Machine-learning estimates for materials that may not exist:

Within ML-HSE06 with spin–orbit coupling, GaAs/Zn0.3125Cd0.6875Se0.875Te0.125 on InP(001) (remark: this method failed a lab check) is found to have an electron barrier from the first layer into the second of -0.08 eV. the AlAsSb (Sb content 93.75%)/HgMgSe (Hg content 43.75%) heterojunction (substrate: GaSb(001)) was studied in ML-HSE06 with spin–orbit coupling (remark: this method failed a lab check), where its electron barrier from the first layer into the second equals -1.16 eV. In0.25Al0.125Ga0.625N/AlN on In0.1875Ga0.8125N(0001) was studied in ML-HSE06 with spin–orbit coupling (remark: this method failed a lab check), where its electron barrier from the first layer into the second equals 1.67 eV. the In₀.₁₂₅Al₀.₆₈₇₅Ga₀.₁₈₇₅As/Al₀.₅₆₂₅Ga₀.₄₃₇₅As₀.₃₁₂₅P₀.₆₈₇₅ heterojunction (substrate: AlAs(001)) was studied in ML-HSE06 with spin–orbit coupling (remark: this method failed a lab check), where its electron barrier from the first layer into the second equals -0.26 eV. the AlAsSb (Sb content 75%)/InAlSb (In content 12.5%) heterojunction (substrate: InP(001)) was studied in ML-HSE06 with spin–orbit coupling (remark: this method failed a lab check), where its electron barrier from the first layer into the second equals -0.05 eV. Within ML-HSE06 with spin–orbit coupling, ZnS0.3125Se0.5Te0.1875/Ge on Ge(110) (remark: this method failed a lab check) is found to have an electron barrier from the first layer into the second of -0.07 eV. Within ML-HSE06 with spin–orbit coupling, Al0.25Ga0.75As0.625P0.375/In0.25Ga0.75P on GaP(110) (remark: this method failed a lab check) is found to have an electron barrier from the first layer into the second of 0.06 eV. Within ML-HSE06 with spin–orbit coupling, the In₀.₁₂₅Al₀.₁₂₅Ga₀.₇₅As/AlGaAs (Al content 56.25%) heterojunction (substrate: GaAs(110)) (remark: this method failed a lab check) is found to have an electron barrier from the first layer into the second of 0.33 eV. the In₀.₃₁₂₅Ga₀.₆₈₇₅As₀.₉₃₇₅P₀.₀₆₂₅/InAlP (In content 81.25%) heterojunction (substrate: In₀.₁₂₅Ga₀.₈₇₅As(001)) was studied in ML-HSE06 with spin–orbit coupling (remark: this method failed a lab check), where its electron barrier from the first layer into the second equals 0.40 eV. the In₀.₇₅Ga₀.₂₅As₀.₅Sb₀.₅/In₀.₁₂₅Al₀.₅₆₂₅Ga₀.₃₁₂₅Sb heterojunction (substrate: InAs₀.₆₂₅Sb₀.₃₇₅(001)) was studied in ML-HSE06 with spin–orbit coupling (remark: this method failed a lab check), where its electron barrier from the first layer into the second equals 1.05 eV. the InAlSb (In content 18.75%)/Al₀.₉₃₇₅Ga₀.₀₆₂₅As₀.₀₆₂₅Sb₀.₉₃₇₅ heterojunction (substrate: GaAs₀.₀₆₂₅Sb₀.₉₃₇₅(001)) was studied in ML-HSE06 with spin–orbit coupling (remark: this method failed a lab check), where its electron barrier from the first layer into the second equals 0.02 eV. Within ML-HSE06 with spin–orbit coupling, the AlSb/In₀.₂₅Al₀.₂₅Ga₀.₅P₀.₅₆₂₅Sb₀.₄₃₇₅ heterojunction (substrate: InP(001)) (remark: this method failed a lab check) is found to have an electron barrier from the first layer into the second of -0.01 eV.